# Learned estimates of DFT results for known or invented materials

ML-r2SCAN predicts that the (11-20) surface of CuBeAlO3 (R3m) has a surface energy of 1.5 J/m².

ML-r²SCAN with hybrid band edges predicts that amorphous Ta0.8Sn0.2O2.4 on 4H-SiC (remark: a learned potential made the glass; this method failed a lab check) has an electron barrier of 0.2 eV.